Estimates for ideal, clean interfaces

With surrogate r²SCAN+rVV10, we obtain for a film of Fe₃Al(110) on SrTl(111) a W_sep of 1.86 J/m^2. Calculations on Pa-3 PtAs2(110) on Pnma SrZrO3(001) with surrogate r²SCAN+rVV10 yield a W_sep of 1.24 J/m^2. Calculations on a film of Nb₃Ge(110) on SrBi₂O₄(100) with surrogate r²SCAN+rVV10 (remark: this method failed a lab check: work of separation) yield a W_sep of 1.59 J/m^2. With surrogate r²SCAN+rVV10, we obtain for a film of AuBr(001) on Cu₂CdGeSe₄(001) a W_sep of 0.31 J/m^2. Calculations on Im-3m W(111) on P-3m1 Ti2O(0001) with surrogate r²SCAN+rVV10 yield a W_sep of 5.58 J/m^2. Calculations on a film of FeNi₃(111) on BaMoO₃(111) with surrogate r²SCAN+rVV10 yield a W_sep of 3.31 J/m^2. Calculations on a film of Zr(101̄1) on PtSn(101̄1) with surrogate r²SCAN+rVV10 yield a W_sep of 3.78 J/m^2. With surrogate r²SCAN+rVV10, we obtain for a film of IrO₂(100) on ZrB₂(0001) a W_sep of 6.1 J/m^2. With surrogate r²SCAN+rVV10, we obtain for a film of IrGe₄(101̄1) on PtAs₂(100) (remark: this method failed a lab check: work of separation) a W_sep of 1.68 J/m^2. Calculations on a film of Ba₂BiSbO₆(0001) on hexagonal MoS₂(0001) with surrogate r²SCAN+rVV10 yield a W_sep of 0.32 J/m^2. With surrogate r²SCAN+rVV10, we obtain for Im-3m K(100) on Pm-3m TmMg(100) a W_sep of 0.73 J/m^2. Calculations on a film of TaN(101̄1) (P6̄m2) on BiTi₈O₇(010) with surrogate r²SCAN+rVV10 yield a W_sep of 3.31 J/m^2. Calculations on Imm2 Cu2SnTe3(010) on P4/nmm ZrS(001) with surrogate r²SCAN+rVV10 yield a W_sep of 0.49 J/m^2. With surrogate r²SCAN+rVV10, we obtain for a film of Hf₃Si₂(100) on CuCl(110) (remark: this method failed a lab check: work of separation) a W_sep of 2.53 J/m^2. Calculations on a film of LaH₂(111) on CaF₂(111) with surrogate r²SCAN+rVV10 (remark: this method failed a lab check: work of separation) yield a W_sep of 1.03 J/m^2. Calculations on a film of YIr₂(110) on CrO₂(110) with surrogate r²SCAN+rVV10 yield a W_sep of 2.91 J/m^2. With surrogate r²SCAN+rVV10, we obtain for a film of cubic ZrO₂(111) on K₂S₃(110) a W_sep of 0.46 J/m^2. With surrogate r²SCAN+rVV10, we obtain for a film of Ta₂N(0001) on NbB₂(101̄1) a W_sep of 5.21 J/m^2. Calculations on a film of Ta₂Se(001) on ZrTe₂(0001) with surrogate r²SCAN+rVV10 yield a W_sep of 0.41 J/m^2. Calculations on a film of Ti₃AlC₂(0001) on ZrB₁₂(100) with surrogate r²SCAN+rVV10 yield a W_sep of 4.97 J/m^2. With surrogate r²SCAN+rVV10, we obtain for a film of HoS(100) on LaZn(100) a W_sep of 1.61 J/m^2. Calculations on a film of FeB(210) on LaZn(100) with surrogate r²SCAN+rVV10 yield a W_sep of 2.72 J/m^2. Calculations on P63/mcm Zr5Al3C(0001) on Pm-3m NiAl(110) with surrogate r²SCAN+rVV10 yield a W_sep of 3.2 J/m^2. Calculations on a film of Pa(101) on CaZnF₄(001) with surrogate r²SCAN+rVV10 (remark: this method failed a lab check: work of separation) yield a W_sep of 2.22 J/m^2. Calculations on a film of Ba₂SnO₄(001) on MgSe₂(100) with surrogate r²SCAN+rVV10 yield a W_sep of 0.4 J/m^2. Calculations on P63/mmc Os(0001) on P4/nmm LaOF(101) with surrogate r²SCAN+rVV10 (remark: this method failed a lab check: work of separation) yield a W_sep of 1.19 J/m^2. With surrogate r²SCAN+rVV10, we obtain for a film of SrS(100) on SnO₂(100) a W_sep of 0.61 J/m^2. Calculations on a film of Ag₂SeO₄(001) on 4H SiC(0001)A with surrogate r²SCAN+rVV10 yield a W_sep of 3.77 J/m^2. Calculations on a film of Sc₃InN(110) on Au(111) with surrogate r²SCAN+rVV10 yield a W_sep of 2.9 J/m^2. With surrogate r²SCAN+rVV10, we obtain for a film of Nb(110) on TaB(101) (remark: this method has passed no lab check, and failed one on pairs that react) a W_sep of 4.57 J/m^2. Calculations on a film of Ta₂Si(211) on NbRu(101) with surrogate r²SCAN+rVV10 yield a W_sep of 4.82 J/m^2. Calculations on a film of LaZn₅(0001) on Ta₂GaC(0001) with surrogate r²SCAN+rVV10 yield a W_sep of 4.28 J/m^2.